{"formula": "(001)-oriented ordered MgSiAs0.5P1.5 surface", "sg": "#5", "case": "from the bulk band edges", "xc": "ML-r²SCAN+rVV10", "electron affinity [eV]": 3.72}